# Machine-learning estimates for materials that may not exist (not first-principles results)

Calculations on orthorhombic Cu3Y2 (Cmcm, no. 63) with ML-HSE06 yield an estimated energy band gap of 0.00 eV.
With ML-HSE06, we obtain for Rb5Sr6Hg4N5Cl6F4 (C2/c) an estimated energy band gap of 2.63 eV.
With ML-HSE06, we obtain for trigonal Y6MnSi2PdS2O14 (P3, no. 143) an estimated energy band gap of 1.89 eV.
Calculations on monoclinic Ta2Rb3AsS11 (Cc, no. 9) with ML-HSE06 yield an estimated energy band gap of 2.76 eV.
Calculations on Ba2SnWO6 (R3) with ML-HSE06 yield an estimated energy band gap of 2.41 eV.
With ML-HSE06, we obtain for rhombohedral Cs3BO3 (R-3c, no. 167) an estimated energy band gap of 3.74 eV.
With ML-HSE06, we obtain for SmCuSb2 (P4/nmm) (remark: 4f levels left out) an estimated energy band gap of 0.00 eV.
Calculations on rhombohedral Mn4SrS8 (R-3m, no. 166) with ML-HSE06 yield an estimated energy band gap of 0.00 eV.
Calculations on orthorhombic MoGaSr2O5N (Cmc21, no. 36) with ML-HSE06 yield an estimated energy band gap of 3.85 eV.
Calculations on double perovskite TiZnLa2O6 with ML-DD-r2SCANH with spin-orbit coupling yield an estimated energy band gap of 5.30 eV.
With ML-HSE06, we obtain for hexagonal Bi3In3Y2S12 (P63mc, no. 186) an estimated energy band gap of 1.90 eV.
With ML-HSE06+D3, we obtain for tetragonal Mg4OTe2S (I-4, no. 82) an estimated energy band gap of 2.67 eV.
With ML-G0W0 with spin-orbit coupling, we obtain for rhombohedral In2Cd3Se6 (R3, no. 146) an estimated energy band gap of 1.81 eV.
With ML-HSE06, we obtain for tetragonal Rh2Mo4Sc2Zr3O (I4mm, no. 107) an estimated energy band gap of 0.00 eV.
With ML-G0W0 with spin-orbit coupling, we obtain for hexagonal Ru2Ba5O9Cl2 (P63/mmc, no. 194) an estimated energy band gap of 3.21 eV.
With ML-G0W0 with spin-orbit coupling, we obtain for NaSrP (P-62m) an estimated energy band gap of 2.27 eV.
Calculations on monoclinic Ga2Ba3Sb4 (C2/m, no. 12) with ML-HSE06 yield an estimated energy band gap of 0.00 eV.
With ML-HSE06, we obtain for rhombohedral Nb2KCS2 (R-3m, no. 166) an estimated energy band gap of 0.00 eV.
With ML-DD-r2SCANH with spin-orbit coupling, we obtain for Rb2NaAs3O9 (Fddd) an estimated energy band gap of 7.81 eV.
Calculations on monoclinic Ga2CaP2 (P2/m, no. 10) with ML-HSE06 yield an estimated energy band gap of 1.07 eV.
With ML-HSE06, we obtain for monoclinic Nb5In4AlO20 (P2/c, no. 13) an estimated energy band gap of 4.42 eV.
With ML-HSE06, we obtain for rhombohedral SrK4F6 (R-3c, no. 167) an estimated energy band gap of 8.16 eV.
Calculations on orthorhombic Ni4ScP2 (Cmmm, no. 65) with ML-HSEsol yield an estimated energy band gap of 0.00 eV.
With ML-HSE06+D3, we obtain for Cs2Ag2K2Te3 (I-4m2) an estimated energy band gap of 1.82 eV.
Calculations on trigonal Ba5Co3GeBiO13 (P-3m1, no. 164) with ML-HSE06 yield an estimated energy band gap of 2.82 eV.
Calculations on monoclinic Si2O2F2 (C2/m, no. 12) with ML-evGW0 yield an estimated energy band gap of 8.18 eV.
Calculations on LiSb2C3O3F13 (P-1) with ML-HSE06 yield an estimated energy band gap of 6.92 eV.
Calculations on YAgCa2S4 (Imma) with ML-HSE06 yield an estimated energy band gap of 2.60 eV.
With ML-HSE06, we obtain for tetragonal Bi2LaO4I (P4/mmm, no. 123) an estimated energy band gap of 2.03 eV.
Calculations on monoclinic C16F13ClO2 (P21, no. 4) with ML-HSE06 yield an estimated energy band gap of 3.69 eV.
Calculations on monoclinic Al2GaLi3O6 (C2/m, no. 12) with ML-HSE06 yield an estimated energy band gap of 7.36 eV.
Calculations on hexagonal Nb2BaO4 (P63/mmc, no. 194) with ML-G0W0 with spin-orbit coupling yield an estimated energy band gap of 1.57 eV.